Surrogate-model predictions for possibly hypothetical materials (not simulated directly)

At the ML-r2SCAN+D3 level, amorphous Se₅₂Ge₂₁Sb₂₁Ga₆ (remark: a learned potential made the glass) shows an estimated gap without tail states of 1.4 eV.
According to ML-HSE, amorphous S₅₂As₃₅Sb₁₃ (remark: a learned potential made the glass) has an estimated gap without tail states of 2.4 eV.
At the ML-r²SCAN level, amorphous Ge₀.₈₇Mg₀.₀₉Sc₀.₀₄O₀.₉₈N₀.₆ (remark: a learned potential made the glass) shows an estimated gap with tail states of 2.6 eV.
At the ML-r²SCAN level, amorphous SiO₂-Y₂O₃-Al₂O₃ (16.7 mol% Y₂O₃ and 11.5 mol% Al₂O₃, balance SiO₂) (remark: a learned potential made the glass) shows an estimated gap with tail states of 4.7 eV.
At the ML-r2SCAN+D3 level, amorphous Se₆₈Sb₂₄As₈ (remark: a learned potential made the glass) shows an estimated gap without tail states of 1.2 eV.
According to ML-r²SCAN, amorphous Al₂O₃-La₂O₃-SiO₂-SrO (17.6 mol% La₂O₃, 16.8 mol% SrO and 15.1 mol% SiO₂, balance Al₂O₃) (remark: a learned potential made the glass) has an estimated gap with tail states of 4.2 eV.
According to ML-r²SCAN, amorphous La₂O₃-doped SiO₂ (11.7 mol% La₂O₃) (remark: a learned potential made the glass) has an estimated gap with tail states of 4.5 eV.
At the ML-r²SCAN level, amorphous Si₀.₉₂Sc₀.₀₈O₁.₀₈N₀.₅₈ (remark: a learned potential made the glass) shows an estimated gap with tail states of 3.2 eV.
According to ML-HSE, amorphous Sr₀.₅₂Si₀.₄₁Ta₀.₀₇O₀.₉₇N₀.₃₆ (remark: a learned potential made the glass) has an estimated gap with tail states of 3.8 eV.
At the ML-r²SCAN level, amorphous Si₀.₅₁Al₀.₄₉O₀.₉N₀.₅₇ (remark: a learned potential made the glass) shows an estimated gap with tail states of 3.4 eV.
At the ML-HSE level, amorphous La48Y29Si23 oxide (remark: a learned potential made the glass) shows an estimated gap with tail states of 5.2 eV.
At the ML-r²SCAN level, amorphous SiO₂-MgO (31 mol% MgO, balance SiO₂) (remark: a learned potential made the glass) shows an estimated gap with tail states of 4.4 eV.
According to ML-r2SCAN+D3, amorphous S₅₃Ga₁₇Ge₁₂Sb₉Se₉ (remark: a learned potential made the glass) has an estimated gap without tail states of 2.1 eV.
According to ML-r2SCAN+D3, amorphous Se₅₁Sb₃₉Te₁₀ (remark: a learned potential made the glass) has an estimated gap without tail states of 1.3 eV.
According to ML-r²SCAN, amorphous Ta₂O₅/Ga₂O₃-doped Sc₂O₃ (13 mol% Ta₂O₅ and 5 mol% Ga₂O₃) (remark: a learned potential made the glass) has an estimated gap with tail states of 3.9 eV.
According to ML-r²SCAN, amorphous Ta₀.₅₂Si₀.₃₇Y₀.₁₁O₁.₁N₀.₇₃ (remark: a learned potential made the glass) has an estimated gap with tail states of 2.5 eV.
At the ML-HSE level, amorphous SrO/Al₂O₃-doped SiO₂ (8.6 mol% SrO and 8.1 mol% Al₂O₃) (remark: a learned potential made the glass) shows an estimated gap with tail states of 5.8 eV.
At the ML-r²SCAN level, amorphous SiO₂-Sc₂O₃ (29 mol% Sc₂O₃, balance SiO₂) (remark: a learned potential made the glass) shows an estimated gap with tail states of 4.3 eV.
At the ML-r2SCAN+D3 level, amorphous Si11S89 (remark: a learned potential made the glass) shows an estimated gap without tail states of 2.6 eV.
According to ML-HSE, amorphous Ti₀.₆₃Te₀.₃₇O₁.₂₆N₀.₄₉ (remark: a learned potential made the glass) has an estimated gap with tail states of 2.6 eV.
At the ML-r2SCAN+D3 level, amorphous As21Sb14S53Te12 (remark: a learned potential made the glass) shows an estimated gap without tail states of 1.6 eV.
According to ML-HSE, amorphous Se₄₇Si₃₈Ge₁₅ (remark: a learned potential made the glass) has an estimated gap without tail states of 2.1 eV.
According to ML-HSE, amorphous S₆₄Se₃₆ (remark: a learned potential made the glass) has an estimated gap without tail states of 2.9 eV.
At the ML-HSE level, amorphous Se₇₀In₁₆S₁₄ (remark: a learned potential made the glass) shows an estimated gap without tail states of 1.8 eV.
At the ML-r²SCAN level, amorphous Y48Al29Si23 oxide (remark: a learned potential made the glass) shows an estimated gap with tail states of 4.4 eV.
According to ML-HSE, amorphous Sb22S69Se9 (remark: a learned potential made the glass) has an estimated gap without tail states of 1.9 eV.
At the ML-r²SCAN level, amorphous Si₀.₉₈Ta₀.₀₂O₁.₄₆N₀.₃₇ (remark: a learned potential made the glass) shows an estimated gap with tail states of 3.3 eV.
At the ML-HSE level, amorphous Al₀.₆₃Si₀.₃₇O₀.₈₆N₀.₅₅ (remark: a learned potential made the glass) shows an estimated gap with tail states of 4.2 eV.
According to ML-r²SCAN, amorphous La₂O₃-doped SiO₂ (8.1 mol% La₂O₃) (remark: a learned potential made the glass) has an estimated gap with tail states of 4.6 eV.
According to ML-r²SCAN, amorphous Si₀.₇₇Mg₀.₂₃O₁.₁N₀.₄₅ (remark: a learned potential made the glass) has an estimated gap with tail states of 3.5 eV.
At the ML-r2SCAN+D3 level, amorphous Se₇₈S₁₂Ga₇As₃ (remark: a learned potential made the glass) shows an estimated gap without tail states of 1.5 eV.
At the ML-HSE level, amorphous La51Si31Sc18 oxide (remark: a learned potential made the glass) shows an estimated gap with tail states of 5.5 eV.